Estimated by a model fitted to DFT

compound	symmetry	system	functional	remark	result
rutile GeO2	P42/mnm	O on Ge's site next to a vacancy of Ge	ML-estimated HSE	shallow levels aren't counted	transition level above valence band (+1/0) 1.16 eV
zinc blende Si0.5Ge0.5	-	As incorporated on the Ge sublattice adjacent to a Ge vacancy, an ordered alloy	ML-estimated HSE	shallow levels aren't counted	transition level above valence band (0/-1) 0.38 eV
beta-silicon nitride	-	P incorporated on the Si sublattice adjacent to Sc incorporated on the Si sublattice	ML-estimated HSE	shallow levels aren't counted	transition level above valence band (+1/0) 0.12 eV
orthorhombic disilicon dinitride oxide	Cmc2_1, #36	In incorporated on the Si sublattice adjacent to Mg incorporated on the Si sublattice	ML-predicted HSE	shallow levels aren't counted	transition level above valence band (+1/0) 0.36 eV
monoclinic zirconium dioxide	-	N incorporated on the O sublattice adjacent to S incorporated on the O sublattice	ML-estimated HSE	shallow levels aren't counted	transition level above valence band (+7/+5) 0.97 eV
rhombohedral LAO	R-3c, #167	Be incorporated on the La sublattice adjacent to an interstitial Cu atom	ML-HSE	shallow levels aren't counted	transition level above valence band (+2/+1) 0.78 eV
HfZrO4	Pc	Li on Hf's site next to Y on Hf's site, an ordered alloy	ML-estimated HSE	shallow levels aren't counted	transition level above valence band (0/-1) 1.1 eV
zinc blende indium(III) phosphide	F-43m, #216	Mg incorporated on the In sublattice adjacent to Re incorporated on the In sublattice	surrogate HSE	shallow levels aren't counted	transition level above valence band (0/-1) 1.32 eV
zinc blende ZnSe	F-43m, #216	C incorporated on the Se sublattice adjacent to an interstitial Mn atom	ML-predicted HSE	shallow levels aren't counted	transition level above valence band (0/-1) 1.47 eV
tetragonal zirconium orthosilicate	I4_1/amd, #141	Li incorporated on the Si sublattice adjacent to an interstitial Cr atom	ML-estimated HSE	shallow levels aren't counted	transition level above valence band (-1/-2) 4.57 eV
zinc blende gallium(III) phosphide	F-43m, #216	Nb incorporated on the Ga sublattice adjacent to a P vacancy	ML-predicted HSE	shallow levels aren't counted	transition level above valence band (+1/0) 0.88 eV
zinc blende gallium(III) arsenide	F-43m, #216	Zn incorporated on the Ga sublattice adjacent to an interstitial Ni atom	ML-predicted HSE	shallow levels aren't counted	transition level above valence band (0/-1) 0.57 eV